Estimated by a model fitted to DFT

Compound & Functional & Remark & Result \\
\hline
tetragonal In (001) deposited on hexagonal LaZn₅ (101̄0) & ML-r2SCAN+rVV10 & - & work per unit area to separate the interface into two free surfaces 1.9 J/m^2 \\
Pm-3m TaIr3(100) on Fdd2 PtF4(010) & ML-r2SCAN+rVV10 & this method failed a lab check: work of separation & work per unit area to separate the interface into two free surfaces 4.2 J/m^2 \\
cubic Pd₃Sn (111) deposited on hexagonal Ti₃Al (0001) & ML-r2SCAN+rVV10 & - & work per unit area to separate the interface into two free surfaces 4.3 J/m^2 \\
cubic Ti₃AlN (110) deposited on tetragonal CuAlS₂ (110) & ML-r2SCAN+rVV10 & this method failed a lab check: work of separation & work per unit area to separate the interface into two free surfaces 2.8 J/m^2 \\
hexagonal Nb₂AlC (0001) deposited on cubic Cs₂TeBr₆ (100) & ML-r2SCAN+rVV10 & this method failed a lab check: work of separation & work per unit area to separate the interface into two free surfaces 0.8 J/m^2 \\
cubic FeNi₃ (111) deposited on cubic Ir (111) & ML-r2SCAN+rVV10 & - & work per unit area to separate the interface into two free surfaces 4.9 J/m^2 \\
Sr (001)/CaO (110) (rock salt structure) stack & ML-r2SCAN+rVV10 & this method failed a lab check: a work of adhesion's change between two substrates & reversible work per unit area to separate the interface into two free surfaces 1.1 J/m^2 \\
P63/mmc Ti2AlN(0001) on P63/mmc NiAs(10-11) & ML-r2SCAN+rVV10 & - & work per unit area to separate the interface into two free surfaces 4.5 J/m^2 \\
P63/mmc Co(0001) on Fdd2 Ag2O3(110) & ML-r2SCAN+rVV10 & this method failed a lab check: work of separation & work per unit area to separate the interface into two free surfaces 4.6 J/m^2 \\
Pb (001)/TiO₂ (100) (rutile structure) stack & ML-r2SCAN+rVV10 & this method failed a lab check: a work of adhesion's change between two substrates & reversible work per unit area to separate the interface into two free surfaces 0.4 J/m^2 \\
Ti (0001)/C (001) (diamond structure) stack & ML-r2SCAN+rVV10 & this method failed its lab check & reversible work per unit area to separate the interface into two free surfaces 5.4 J/m^2 \\
orthorhombic Ni₂Si (001) deposited on tetragonal Nb₃Si (110) & ML-r2SCAN+rVV10 & - & work per unit area to separate the interface into two free surfaces 4.7 J/m^2 \\
rhombohedral Sb (0001) deposited on trigonal AgScSe₂ (101̄0) & ML-r2SCAN+rVV10 & this method failed a lab check: work of separation & work per unit area to separate the interface into two free surfaces 0.4 J/m^2 \\
I4/mmm Pt2Si(112) on Cmcm YGe3(010) & ML-r2SCAN+rVV10 & - & work per unit area to separate the interface into two free surfaces 3 J/m^2 \\
cubic Co₂MnSi (110) deposited on cubic NbRh₃ (110) & ML-r2SCAN+rVV10 & - & work per unit area to separate the interface into two free surfaces 4.4 J/m^2 \\
hexagonal Pm (0001) deposited on hexagonal ScB₂ (101̄1) & ML-r2SCAN+rVV10 & - & work per unit area to separate the interface into two free surfaces 2.6 J/m^2 \\
orthorhombic ZrPtGe (101) deposited on tetragonal Ti₃Ge (101) & ML-r2SCAN+rVV10 & - & work per unit area to separate the interface into two free surfaces 3.8 J/m^2 \\
hexagonal Hf (0001) deposited on rhombohedral NaErS₂ (101̄4) & ML-r2SCAN+rVV10 & this method failed a lab check: work of separation & work per unit area to separate the interface into two free surfaces 1.6 J/m^2 \\
tetragonal NbRu (110) deposited on rhombohedral Sr₃P₂O₈ (0001) & ML-r2SCAN+rVV10 & this method failed a lab check: work of separation & work per unit area to separate the interface into two free surfaces 0.9 J/m^2 \\
Zn (0001)/LiNbO₃ (112̄0) (lithium niobate structure) stack & ML-r2SCAN+rVV10 & this method failed a lab check: a work of adhesion's change between two substrates & reversible work per unit area to separate the interface into two free surfaces 0.5 J/m^2 \\
hexagonal WC (101̄1) deposited on tetragonal TiAl₃ (112) & ML-r2SCAN+rVV10 & - & work per unit area to separate the interface into two free surfaces 3.7 J/m^2 \\
cubic ZrRu (111) deposited on tetragonal Cr₅B₃ (001) & ML-r2SCAN+rVV10 & - & work per unit area to separate the interface into two free surfaces 4.9 J/m^2 \\
hexagonal NbSi₂ (0001) deposited on orthorhombic SrZrO₃ (010) & ML-r2SCAN+rVV10 & this method failed a lab check: work of separation & work per unit area to separate the interface into two free surfaces 1.7 J/m^2 \\
orthorhombic Bi₂SiO₅ (100) deposited on cubic Na₂O (110) & ML-r2SCAN+rVV10 & - & work per unit area to separate the interface into two free surfaces 1.7 J/m^2 \\